# Values estimated by a neural network for materials that may not exist

Compound	Symmetry	Theory	Transverse sound speed [km/s]
LaRuTaO6	P42nm	ML-r2SCAN	2.93
Er6As5S	C2/m	ML-r2SCAN+rVV10	2.76
Ti3MoSiB7	Cmcm	ML-r2SCAN	6.36
Cr3AlN4	Pmmm	ML-r2SCAN	5.93
Ba4SiSb	P4/mmm	ML-r2SCAN	1.61
Na4Al3Sn3Se12Br	P-43n	ML-r2SCAN	1.46
Y4CuGa12	Im-3m	ML-r2SCAN	2.66
Sr2MnV	P4/mmm	ML-r2SCAN	1.97
Zn6IrTe2	Cm	ML-r2SCAN+rVV10	1.70
Y6AlSi2	Immm	ML-r2SCAN	3.07
V15Cr	P-62m	ML-r2SCAN	2.60
TmMn6Te8	R-3	ML-r2SCAN	1.70